These calculated values have been blurred a little, so none is exact

Formula & Space group & Case & Method & Remark & Association energy (Li$_\text{Ga}^{0}$ + S$_\text{O}^{4+}$ ⇌ (Li$_\text{Ga}$-S$_\text{O}$)$^{4+}$, > 0 is attractive) [eV] \\
\hline
β-Ga2O3 & C2/m & Li on Ga's site next to S on O's site & approximate HSE06 & Li_Ga–S_O(+4) has rearranged away from the named sites; S_O(+4) may not be converged; the host may rearrange around S_O(+4) & 6.5 \\